Nb2 Ni1 O6(110) surface in P4_2/mnm, from the bulk band edges | ML-HSE06 | IP 8.39 eV
C3H5KBa4 in P21/c, (11-2) surface, from the bulk band edges | ML-HSE06 | IP 2.74 eV